Output of a DFT surrogate for materials that may not exist (not simulated directly).

Task: estimate the ML-r²SCAN+rVV10 result for Sc$_2$HgBi$_6$Te$_{12}$S (P$\bar{1}$, no. 2).
Answer: predicted change in the smallest direct energy gap per unit volumetric strain 1.21 eV

Task: estimate the ML-DFT-r2SCAN result for Gd$_2$WO$_6$ (gadolinium tungsten oxide) (P321, no. 150) (temperature: 300 K).
Answer: percentage contribution of tunneling to thermal conductivity 16.1